Machine-learning estimates, not calculations

{"formula": "3C-SiC", "case": "Zn at a C site beside Cu replacing a Si atom", "xc": "ML-estimated HSE06", "remark": "shallow levels aren't counted", "+1/0 ionization level above the VBM [eV]": 0.38}
{"formula": "CuAu-I ordered InGaAs2", "case": "vacant As site as a nearest neighbour of the Cl-on-As substitution, an ordered alloy", "xc": "ML-HSE06", "defect-pair binding energy for Cl_As(+2) + v_As(+1) → Cl_As–v_As(+3) [eV]": -0.32}
{"formula": "wurtzite AlN", "case": "interstitial Ta atom carrying total charge 0", "xc": "surrogate r2SCAN", "diffusion barrier [eV]": 1.59}
{"formula": "hafnon, HfSiO4", "case": "N_O substitutional defect in the first coordination shell of a single Zr atom replacing Si", "xc": "estimated HSE06", "remark": "shallow levels aren't counted", "transition level above valence band (+4/+2) [eV]": 1.04}
{"formula": "HfO2", "sg": "P21/c", "case": "N_i(+3), monoclinic", "xc": "estimated r2SCAN", "diffusion barrier [eV]": 1.94}
{"formula": "InGaZnO4", "sg": "P2/m", "case": "first-neighbour pair formed by a single Ba atom replacing Zn and the O monovacancy, an ordered alloy", "xc": "estimated HSE06", "remark": "shallow levels aren't counted", "energy of the +2/0 transition above the valence band top [eV]": 2.6}
{"formula": "zinc-blende AlAs", "case": "nearest-neighbour pair of La substituting for Al and a single H interstitial", "xc": "ML-HSE06", "defect-pair binding energy for La_Al(0) + H_i(+1) → La_Al–H_i(+1) [eV]": 0.42}
{"formula": "Si", "sg": "Fd-3m", "case": "-2 state of Ga on Si moving with a neighbouring V_Si, diamond-cubic", "xc": "estimated r2SCAN", "rate-limiting migration barrier [eV]": 1.31}
{"formula": "diamond-cubic Ge", "sg": "Fd-3m", "case": "complex of one Mo atom in place of a host Ge atom and Li at an interstitial site at nearest-neighbour separation", "xc": "surrogate HSE06", "remark": "shallow levels aren't counted", "E(+2/+1) − E_VBM [eV]": 0.08}
{"formula": "molybdenite (MoS2)", "sg": "P63/mmc", "case": "sodium at a molybdenum site beside bromine at a sulfur site", "xc": "surrogate HSE06", "remark": "shallow levels aren't counted", "0/-1 level, VBM-referenced [eV]": 0.35}
{"formula": "zinc-blende GaAs", "case": "P on the As site next to Y in place of one Ga atom", "xc": "estimated HSE06", "binding energy of the neutral pair [eV]": 0.15}
{"formula": "zircon (ZrSiO4)", "case": "nearest-neighbor pair of a H_i interstitial and substitutional carbon on the silicon sublattice", "xc": "surrogate HSE06", "binding energy in the neutral charge state [eV]": 1.8}
{"formula": "α-Al2O3", "case": "single Ca atom replacing Al paired with substitutional Li on the Al site at nearest-neighbour distance", "xc": "estimated HSE06", "energy lowering upon pairing, Ca_Al(0) + Li_Al(0) → Ca_Al–Li_Al(0) [eV]": 1.48}
{"formula": "wurtzite GaN", "case": "single Ga interstitial adjacent to Re occupying one Ga site", "xc": "ML-predicted HSE06", "remark": "shallow levels aren't counted", "E(+1/0) − E_VBM [eV]": 2.76}
{"formula": "Hf0.5Zr0.5O2 in hafnia's polar orthorhombic form, with Hf and Zr in alternate (001) planes", "case": "Hf_i interstitial beside substitutional Sc on the Hf sublattice", "xc": "ML-predicted HSE06", "binding energy (positive if they attract) (Fermi level at the host's own trapped hole's level) [eV]": 0.79}
{"formula": "ZrO2", "sg": "P42/nmc", "case": "Fe migration by the interstitial mechanism, tetragonal, charge 0", "xc": "ML-estimated r2SCAN", "migration enthalpy [eV]": 1.6}